{"compound": "ScInS3", "space_group": "P21/m", "method": "ML-r2SCAN+rVV10", "vibrational free energy at 1000 K [meV atom⁻¹]": -362}